Estimates, from a fitted model

For each compound: ML-estimated energy gap [electron-volts]; ML-estimated total thermal conductivity [W/(cm K)]; ML-estimated compression modulus [gigapascals]
Cs0.22Rb0.78SnI3 = 1.54 0.0030 12.8
Na1.96K0.04ZnS2O8 (P2/c, no. 13) = 6.34 0.015 43.2
Y2TeS3 = 1.72 0.018 60
NaCu0.99Ga0.01O2 = 1.35 0.073 59
SnFeAg2Se4 (I-42m, no. 121) = 1.03 0.0075 48.5
NbN0.96Li0.04O = 2.17 0.074 277
CsTePO6 = 3.87 0.025 62
Cd0.77Ni0.23S = 1.81 0.023 61